Output of a DFT surrogate.

When the InAlP (In content 62.5%)/Al<sub>0.9375</sub>Ga<sub>0.0625</sub>As<sub>0.25</sub>P<sub>0.75</sub> interface on InP(110) is calculated with ML-HSE06+SOC (remark: this method failed a lab check), the valence band discontinuity ΔE<sub>v</sub> (positive if higher in In<sub>0.625</sub>Al<sub>0.375</sub>P) is 0.0 eV.

When a hexagonal MgB<sub>2</sub>(10-11) contact on cubic ZrO<sub>2</sub>(111) is calculated with ML-r2SCAN+rVV10 with HSE06 band edges (remark: this method failed a lab check), the electron barrier height is 0.9 eV.

When tetragonal ZrO<sub>2</sub>(100)/orthorhombic RbO(011), lattice match 2 is calculated with ML-r2SCAN+rVV10 with HSE06 band edges, the valence band discontinuity ΔE<sub>v</sub> (positive if higher in ZrO<sub>2</sub>) is -2.7 eV.

When a K<sub>3</sub>BSe<sub>3</sub>(110) slab in C2/c, monoclinic is calculated with ML-r²SCAN, the surface energy γ is 0.2 J/m².

We ran ML-RPBE on the (010) surface of Y5Ta2O12 in C2/m and found that its E<sub>ads</sub>(H) from RPBE is -0.3 eV.

When the interface between Ru(0001) and β-YF3-type YF<sub>3</sub>(010) is calculated with ML-r2SCAN+rVV10 with HSE06 band edges, the electron barrier height is 3.8 eV.

We ran ML-r2SCAN+rVV10 on Er<sub>4</sub>PdTe<sub>3</sub> in Cmmm, orthorhombic and found that its bulk modulus B is 68 GPa.

When the LaAl<sub>0.75</sub>Sc<sub>0.25</sub>O<sub>3</sub>/SrSnO<sub>3</sub> interface on PbHf<sub>0.25</sub>Sn<sub>0.75</sub>O<sub>3</sub>(001) is calculated with an ML model of a dielectric-dependent hybrid+SOC (remark: this method failed a lab check), the valence band discontinuity ΔE<sub>v</sub> (positive if higher in LaAl<sub>0.75</sub>Sc<sub>0.25</sub>O<sub>3</sub>) is 0.7 eV.

We ran ML-r2SCAN+rVV10 with HSE06 band edges on orthorhombic BaSiO<sub>3</sub>(001)/trigonal SnSe<sub>2</sub>(0001) and found that its valence band discontinuity ΔE<sub>v</sub> (positive if higher in BaSiO<sub>3</sub>) is -0.4 eV.

When a Zr<sub>3</sub>Co<sub>2</sub>N(310) slab in P4<sub>1</sub>32, cubic is calculated with ML-r²SCAN, the surface energy γ is 2.1 J/m².

When ordered Hf<sub>2.5</sub>Zr<sub>2.5</sub>CN<sub>4</sub> in R-3m, rhombohedral is calculated with ML-HSE06, the predicted VBM–CBM gap is 0.0 eV.

When Zr<sub>7</sub>PO<sub>16</sub> in P1, triclinic is calculated with ML-r²SCAN (remark: without LO-TO splitting), the top zone-centre optical mode is 894 cm⁻¹.

We ran ML-r2SCAN+rVV10 on amorphous (TiO<sub>2</sub>)<sub>0.59</sub>(HfO<sub>2</sub>)<sub>0.18</sub>(ZrO<sub>2</sub>)<sub>0.17</sub>(SiO<sub>2</sub>)<sub>0.06</sub> (remark: a learned potential made the glass) and found that its volumetric mass density is 5.2 g/cc.

When an interstitial hydrogen atom in Cu<sub>3</sub>In<sub>2</sub>AlTe<sub>6</sub> in I-42d, tetragonal is calculated with an ML model of the study of a defect (r2SCAN+rVV10, against HSE06's band edges) (remark: further charges may be stable), the defect formation energy at mid-gap under the most favorable growth conditions is 1.7 eV.

We ran ML-r²SCAN on amorphous As68Ta22Ti10 oxynitride with 33% N (remark: a learned potential made the glass) and found that its predicted E<sub>g</sub> (with band tails) is 2.1 eV.

We ran ML-r²SCAN on Ti<sub>4</sub>Pd<sub>3</sub>Zn<sub>2</sub> in P-3m1, trigonal and found that its enthalpy of formation is -0.4 eV/atom.